Estimated by a model fitted to DFT

formula  theory  remark  work of separation [J/m²]
orthorhombic copper monotelluride (001)/monoclinic indium germanate (110)  estimated r2SCAN+rVV10  this method failed a lab check: work of separation  0.3
cubic NbRh₃(110)/orthorhombic yttrium chromite (001)  estimated r2SCAN+rVV10  this method failed a lab check: work of separation  2.8
tetragonal Nb₃Si(110)/tetragonal pentatantalum trisilicide (110)  estimated r2SCAN+rVV10  -  4.9
hexagonal aluminum diboride (101̄2)/hexagonal zinc(0001)  estimated r2SCAN+rVV10  -  1.4